Machine-learning estimates, not calculations

Q: What does ML-r2SCAN+rVV10 give for the BaAgSb (10-10)/Rb2PtCl6 (110) interface?
A: The work of separation is 1.1 J/m².

Q: What does ML-r2SCAN+rVV10 give for an I4/mmm Ba$_2$ZnN$_2$(001)/Pnma CsPbBr$_3$(010) junction?
A: The work of separation is 0.97 J/m².

Q: What does ML-r2SCAN+rVV10 give for a Fm$\bar{3}$m Ag(111)/Pm$\bar{3}$m FeCo(110) junction?
A: The work of separation is 2.85 J/m².

Task: estimate the ML-r2SCAN+rVV10 result for Cmcm ZrSi2(021) on Fm-3m La(110).
Answer: work of separation 2.72 J/m²

Q: What does ML-r2SCAN+rVV10 give for a Fm$\bar{3}$m YB$_{12}$(110)/Cmcm Pd$_3$S(001) junction?
A: The work of separation is 3.18 J/m².

Task: estimate the ML-r2SCAN+rVV10 result for Y(0001) on TiAl-ended Ti3AlC(111) (antiperovskite structure) (remark: this method has passed no lab check, and failed one on pairs that react).
Answer: work of separation 2.82 J/m²

Task: estimate the ML-r2SCAN+rVV10 result for R-3m Y2C(10-14) on Fm-3m PbSe(110) (remark: this method failed a lab check: work of separation).
Answer: work of separation 1.67 J/m²

Task: estimate the ML-r2SCAN+rVV10 result for Pm-3m LaSn3(100) on P4/mmm FeNi(001).
Answer: work of separation 2.69 J/m²